Values estimated by a neural network for real and hypothetical materials (not simulated directly):

Ac3AlTe6 (Cmc21), F on Te's site | an ML model of the study of a defect (r²SCAN, against HSE06's band edges, with one trapped carrier's self-interaction removed) (remark: further charges may be stable) | ΔHf of the defect at EF = E_VBM + Eg/2 in its most favorable growth limit 1.16 eV
Sc2S3 (#70), F_S | ML-r²SCAN with HSE06 band edges (remark: further charges may be stable) | (0/+) defect level above the top of the valence band 1.98 eV
InAsSb (Sb fraction 0.125)–InAsSb (Sb fraction 0.25) heterointerface, pseudomorphic on GaSb(001) | ML-HSE06 with spin–orbit coupling (remark: this method failed a lab check) | band offset CBM(InAs0.75Sb0.25) − CBM(InAs0.875Sb0.125) 0.06 eV
Ni2Te (#63), (130) surface | ML-r²SCAN+rVV10 | work function 4.47 eV
1L-Bi2Te3 in contact with Hf (0001) | ML-r²SCAN+rVV10 | energy per unit area to separate the interface into unrelaxed slabs 3.29 J/m²
GaMoO3 (#148) | ML-HSE | estimated bandgap 2.98 eV
Tl (0001) coating on Sn-terminated CaSnO3 (010) | ML-r²SCAN+rVV10 with HSE06 band edges | electron barrier height 1.14 eV
Y3AlSn3N6 (#64) | ML-r²SCAN | E_form -1.00 eV per atom
Cr3C2 (001)/HgIn (11-20) stack, coincidence cell 4 | ML-r²SCAN+rVV10 (remark: this method failed a lab check) | work of interfacial separation 2.43 J/m²
Pm-3m SrMg(111) on P-421m AgYTe2(100) | ML-r²SCAN+rVV10 with HSE06 band edges (remark: this method failed a lab check) | electron barrier height 0.45 eV
Zr3Te (110) on top of BaO (100) | ML-r²SCAN+rVV10 with HSE06 band edges (remark: this method failed a lab check) | electron barrier height 0.02 eV
Sc3ON2 (#164) | ML-r²SCAN | resistivity ρ at 300 K 14.3 uOhm cm